Calculated results with some random noise added

Q: What does approximate HSE06 give for substitutional S on the O site adjacent to substitutional W on the Hf site (S_O–W_Hf) in baddeleyite-type HfO₂ (remark: a level of S_O–W_Hf may be missing)?
A: The E(+2/+4) - E_VBM is 1.56 eV.